Estimates, from a fitted model

Columns: ML-estimated shear modulus [GPa]; ML-estimated volume per atom [Å³]; ML-estimated highest phonon frequency ω_max [THz]; ML-estimated melting point [kelvin]; ML-estimated bulk modulus [gigapascals]
ZrIrPb | 58 19.76 5.95 1700 150
Ba0.92Ni4Sb3.5Sn8.5 | 39.8 22.7 6.18 1000 80
RbDyGe (space group P6̄2m) | 17.1 32.4 5.46 1400 31
Sr3In0.7Co1.3O6 (space group R-3c) | 53 13.88 18.8 1800 120
Dy₀.₃₃Ta₀.₆₇Mn₂ | 87 14.65 9.57 1800 150
Ga₀.₈Fe₀.₂N | 91 11.43 21.7 1900 190
TiV₂H₄O₉ | 26.7 10.81 69.9 840 49
Cu2Ga0.18Si0.82Se3 | 24.4 21.0 13.1 1100 59
Mn₂GeN | 70 11.79 16.7 1300 120
Ni₄Sb₀.₆₉Sn₁₁.₃₁ | 39.1 21.3 6.29 930 90
CuGa2Ho | 55 17.55 7.30 1300 90
manganese disilicide (MnSi₂) | 119 12.21 14.4 1500 150
Mn₀.₆S₀.₂Co₆.₃₂W₀.₈₈ | 100 11.55 9.62 1600 220
Gd0.99Ba0.01ScO3 | 91 12.58 20.0 2500 170
GdSn₁.₂Ge₀.₈ | 37.1 24.1 6.08 1400 67
Nb₃Cd₂As | 68 18.23 8.79 1600 140
Sb0.02As1.98Se3 (space group C2/m) | 18.1 24.2 7.82 690 28
Co₀.₁Fe₀.₉ | 77 11.85 9.38 1700 160
Mg₆P₅In | 33.8 20.8 10.7 1600 58
HoIr3 | 64 16.90 6.95 2300 210
CaCo₂Fe(PO₄)₃ | 56 11.52 34.3 1300 110
Ag₃Fe₂SbO₆ | 38.2 12.93 20.1 1300 120
Mn₃Au | 53 15.10 6.81 1500 90
Ir0.99Cu0.01 | 212 14.13 5.87 2600 350
Fe₆SeO₁₂ | 62 10.91 24.3 1500 170
HfSnRu (space group F4̄3m) | 62 18.94 6.64 2000 160
Yb₃NbO₇ | 75 12.65 24.5 2400 150
Ba₂GaSnN | 23.7 28.9 15.0 1200 43
RbBr₀.₉₄Cl₀.₀₆ (space group Fm3̄m) | 6.6 40.5 3.12 940 14
NdO9V3 (space group C2221) | 26.0 14.14 29.7 1300 69
Sc₀.₈₅O₀.₁₅C₀.₉₈ | 104 11.67 31.8 2400 170
Ta₃Ni₂SnP₃O₁₉ | 66 12.36 35.2 1700 120